{"formula": "Au(001) on CaWO4(112) (scheelite structure)", "xc": "ML-r2SCAN+rVV10", "remark": "this method failed a lab check", "interfacial cleavage energy [J m⁻²]": 0.52}
{"formula": "RuAl(110) deposited on PdCoO2(01−12) (delafossite type)", "xc": "ML-r2SCAN+rVV10", "remark": "this method failed a lab check", "interfacial cleavage energy [J m⁻²]": 2.73}
{"formula": "Pb(001) deposited on CaMoO4(112) (scheelite type)", "xc": "ML-r2SCAN+rVV10", "remark": "this method failed a lab check", "interfacial cleavage energy [J m⁻²]": 0.34}
{"formula": "Co(0001) deposited on Ga2O3(100) (β-gallia structure)", "xc": "ML-r2SCAN+rVV10", "remark": "this method failed a lab check", "interfacial cleavage energy [J m⁻²]": 0.98}
{"formula": "Cr(110) deposited on MoN-ended MoN(11−20) (δ-MoN type)", "xc": "ML-r2SCAN+rVV10", "remark": "this method failed a lab check", "interfacial cleavage energy [J m⁻²]": 4.09}
{"formula": "Sr(001) on LaAlO3(11−20) (rhombohedral perovskite structure)", "xc": "ML-r2SCAN+rVV10", "remark": "this method failed a lab check", "interfacial cleavage energy [J m⁻²]": 0.97}
{"formula": "Mg(0001) deposited on NiSi(111) (MnP type)", "xc": "ML-r2SCAN+rVV10", "remark": "this method failed a lab check", "interfacial cleavage energy [J m⁻²]": 2.17}
{"formula": "K(110) deposited on Mg-ended MgB2(0001) (aluminium diboride type)", "xc": "ML-r2SCAN+rVV10", "remark": "this method failed a lab check", "interfacial cleavage energy [J m⁻²]": 0.74}
{"formula": "TiAl(101) deposited on PtCoO2(11−20) (delafossite type)", "xc": "ML-r2SCAN+rVV10", "remark": "this method failed a lab check", "interfacial cleavage energy [J m⁻²]": 4.18}
{"formula": "Pd(111) deposited on PdSi(111) (MnP type)", "xc": "ML-r2SCAN+rVV10", "remark": "this method failed a lab check", "interfacial cleavage energy [J m⁻²]": 3.79}
{"formula": "Be(0001) deposited on Mo-ended SrMoO3(001) (cubic perovskite type)", "xc": "ML-r2SCAN+rVV10", "remark": "this method failed a lab check", "interfacial cleavage energy [J m⁻²]": 1.99}
{"formula": "TiAl(101) deposited on SrO(110) (rock salt type)", "xc": "ML-r2SCAN+rVV10", "remark": "this method failed a lab check", "interfacial cleavage energy [J m⁻²]": 1.74}
{"formula": "Cd(0001) deposited on ZrO2(111) (baddeleyite structure)", "xc": "ML-r2SCAN+rVV10", "remark": "this method failed a lab check", "interfacial cleavage energy [J m⁻²]": 0.52}
{"formula": "La(111) deposited on ZnO(11−20) (wurtzite type)", "xc": "ML-r2SCAN+rVV10", "remark": "this method failed a lab check", "interfacial cleavage energy [J m⁻²]": 2.41}
{"formula": "CoAl(110) on N-ended MoN(11−20) (δ-MoN structure)", "xc": "ML-r2SCAN+rVV10", "remark": "this method failed a lab check", "interfacial cleavage energy [J m⁻²]": 2.35}
{"formula": "Ru(0001) on KMgF3(110) (cubic perovskite structure)", "xc": "ML-r2SCAN+rVV10", "remark": "this method failed a lab check", "interfacial cleavage energy [J m⁻²]": 0.65}